Machine-learning estimates, not calculations

At the estimated r2SCAN+rVV10 level, Fm-3m Co(110) on P212121 Ag2SiO3(001) (remark: this method failed a lab check: work of separation) shows a work of separation of 2.23 J/m².